Surrogate-model predictions

theta-Al2O3, nearest-neighbor pair of substitutional In on the Al sublattice and Ca at an Al site
functional: estimated HSE06
remark: shallow levels aren't counted
+1/0 transition level relative to the CBM (downward): 6.13 eV

4H-SiC, nearest-neighbour configuration of the I_C substitutional defect and Ga at a site normally held by Si
functional: ML-HSE06
remark: shallow levels aren't counted
0/-1 level below the conduction band minimum: 0.01 eV

zircon-type ZrSiO4, pair made of a P-on-Zr substitution and vanadium in an interstitial position
functional: estimated HSE06 hybrid DFT
remark: shallow levels aren't counted
transition level below conduction band (+2/+1): 2.83 eV